Learned estimates of DFT results for real and hypothetical materials (not simulated directly)

ML-r2SCAN gives amorphous HfO2-CaO (27 mol% CaO, balance HfO2) (remark: a learned potential made the glass) a static dielectric constant ε0 of 17.2.